Properties predicted by machine learning for possibly hypothetical materials (not first-principles results)

Ba4Ir3Ag in Pm
functional: ML-DFT-r2SCAN
plasma frequency: 1.64 eV

bismuth (0001)–1L gallium(II) sulfide interface
functional: ML-r²SCAN+rVV10 with HSE06 band edges
remark: this method failed a lab check
n-type Schottky barrier: 0.48 eV

Ru3InB2 in P63/mmc
functional: ML-DFT-r2SCAN
ΔEf: -0.17 eV per atom

CaIrAl6(104) in P4/mmm
functional: ML-DFT-r2SCAN
ΔE_ads(H2O) at the r²SCAN level: -0.81 eV

Ag5Al4 in P-1
functional: ML-DFT-r2SCAN
ΔEf: -0.02 eV per atom

AgNbO3 in R3c, Ag_i migration, ion charge: 1, path: the easiest
functional: ML-r²SCAN on a learned potential's paths
migration barrier: 0.23 eV

Mg4Te3S in I-42d, S on Mg's site
functional: ML-DFT-HSE06
remark: further charges may be stable
ε(0/+) − Ev: 0.69 eV

Sr6YSc3Zn3Te3O24 in C2/m
functional: ML-r²SCAN, without spin-orbit coupling, over all directions
conduction-band effective mass: 0.52 m0